Rough figures, taken from calculations and perturbed at random

approximate HSE06 predicts that As substituting for N and Cd substituting for Ga side by side in wurtzite GaN (remark: As_N–Cd_Ga can rearrange into a lower defect) has a (+1/0) level measured from the valence band maximum of 0.36 eV.
approximate HSE06 gives S on Ge's site next to interstitial F in diamond-cubic Ge a transition level above valence band (+1/-1) of 0.93 eV.
approximate HSE06 predicts that Be on Ga's site next to Ca on Ga's site in beta-Ga2O3 in C2/m has a thermodynamic -1/-2 level above the valence band of 2.24 eV.
approximate HSE06 predicts that the Sn_In-V_Ga complex in CuAu-I ordered InGaAs2 in P-4m2 (an ordered alloy) (remark: Sn_In–v_Ga can rearrange into a lower defect) has a ε(-1/-2) above the valence band maximum of 0.42 eV.
approximate HSE06 gives the Mg_Al-Si_Al pair in rhombohedral LaAlO3 a +1/0 level relative to the VBM of 0.28 eV.
approximate HSE06 predicts that Mg on C's site next to O on C's site in C in Fd-3m has a ε(-1/-2) − E_V of 3.67 eV.
approximate HSE06 predicts that a single O interstitial next to Ge at a site normally held by La in hexagonal La2O3 in P-3m1 (remark: the host may rearrange around Ge_La–O_i(-3)) has an energy of the -1/-3 transition above the valence band top of 3.91 eV.
approximate HSE06 gives the Al_Si-N_O pair in orthorhombic Si2N2O a ε(0/-1) above the valence band maximum of 1.35 eV.
approximate HSE06 predicts that a Si_In substitution beside silicon substituting for indium in bixbyite In2O3 has a thermodynamic +3/+2 level above the valence band of 0.25 eV.
approximate HSE06 gives F substituting for O paired with an O vacancy in monoclinic ZrO2 a thermodynamic 0/-1 level above the valence band of 4.98 eV.
approximate HSE06 predicts that a nearest-neighbor pair of a vacancy on the Al site and substitutional Ga on the Al sublattice in θ-Al2O3 in C2/m has an energy of the 0/-1 transition above the valence band top of 1.56 eV.
approximate HSE06 gives a nearest-neighbor pair of a Si_Hf substitution and Al substituting for Si in HfSiO4 in I41/amd (remark: Al_Si–Si_Hf can rearrange into a lower defect) a -2/-3 thermodynamic level (from VBM) of 5.62 eV.